Task: estimate the ML-r2SCAN+U shifted to the HSE06 gap result for monoclinic La2MnF8 in C2/m.
Answer: limiting efficiency of a 0.5-micrometre-thick solar cell based on the direct absorption spectrum 0.0 %

Task: estimate the ML-r2SCAN+rVV10 result for Fm-3m Ir(110) on Fm-3m ZrN(100).
Answer: contact potential difference (CPD) 2.99 eV

Q: What does ML-DFT-r2SCAN give for tetragonal SrZn2Rh2 in I4/mmm?
A: The elastic stiffness C66 is 31.7 GPa.

Task: estimate the ML-DFT-r2SCAN result for BaFe2Ge2 in C2/m.
Answer: bare Drude plasma energy 1.83 eV